# Learned estimates of DFT results for materials that may not exist

Q: What does ML-HSE give for amorphous Al21.1Si17Y2.4O39.9N19.6 (remark: a learned potential made the glass)?
A: The predicted Eg (with band tails) is 4.4 eV.

Q: What does ML-r²SCAN+D3 give for amorphous silicon-antimony-tellurium-selenium-sulfur (3 at.% Si, 10 at.% Sb, 6 at.% Te, 13 at.% Se and 68 at.% S) (remark: a learned potential made the glass)?
A: The predicted bandgap energy with band tails omitted is 1.6 eV.

Task: estimate the ML-HSE result for amorphous germanium-silicon-arsenic-selenium-sulfur (23 at.% Ge, 17 at.% Si, 13 at.% As, 7 at.% Se and 40 at.% S) (remark: a learned potential made the glass).
Answer: predicted bandgap energy with band tails omitted 2.3 eV

Task: estimate the ML-r²SCAN result for amorphous Al-Si-La-Y-O (cation ratio Al:Si:La:Y = 40:26:26:8) (remark: a learned potential made the glass).
Answer: predicted Eg (with band tails) 4.4 eV

Task: estimate the ML-r²SCAN result for amorphous As76Al24 oxide (remark: a learned potential made the glass).
Answer: predicted Eg (with band tails) 3.5 eV

Q: What does ML-r²SCAN give for amorphous Si46Sr36Sc18 oxynitride with 22% N (remark: a learned potential made the glass)?
A: The predicted Eg (with band tails) is 3.3 eV.

Q: What does ML-r²SCAN give for amorphous Ge23.2Ti13.1O45.9N17.8 (remark: a learned potential made the glass)?
A: The predicted Eg (with band tails) is 2.3 eV.

Q: What does ML-r²SCAN+D3 give for amorphous Se13Sb9Te78 (remark: a learned potential made the glass)?
A: The predicted bandgap energy with band tails omitted is 0.9 eV.

Q: What does ML-r²SCAN+D3 give for amorphous gallium-germanium-tellurium (4 at.% Ga, 20 at.% Ge and 76 at.% Te) (remark: a learned potential made the glass)?
A: The predicted bandgap energy with band tails omitted is 0.9 eV.

Q: What does ML-r²SCAN give for amorphous Si-Y-Ti-O (cation ratio Si:Y:Ti = 47:36:17) (remark: a learned potential made the glass)?
A: The predicted Eg (with band tails) is 3.4 eV.

Task: estimate the ML-HSE result for amorphous Si-La-Sc-O (cation ratio Si:La:Sc = 61:33:6) (remark: a learned potential made the glass).
Answer: predicted Eg (with band tails) 5.8 eV

Q: What does ML-r²SCAN give for amorphous Si88Ta8La4 oxynitride with 22% N (remark: a learned potential made the glass)?
A: The predicted Eg (with band tails) is 2.8 eV.

Task: estimate the ML-HSE result for amorphous Ge12Se24Te64 (remark: a learned potential made the glass).
Answer: predicted bandgap energy with band tails omitted 1.4 eV

Task: estimate the ML-r²SCAN result for amorphous La-Al-Si-Mg-O (cation ratio La:Al:Si:Mg = 58:32:6:4) (remark: a learned potential made the glass).
Answer: predicted Eg (with band tails) 4.1 eV

Q: What does ML-r²SCAN give for amorphous Si23.5Ta9.6Mg3.7O40.5N22.8 (remark: a learned potential made the glass)?
A: The predicted Eg (with band tails) is 2.5 eV.

Task: estimate the ML-HSE result for amorphous antimony-tellurium-selenium (40 at.% Sb, 16 at.% Te and 44 at.% Se) (remark: a learned potential made the glass).
Answer: predicted bandgap energy with band tails omitted 1.6 eV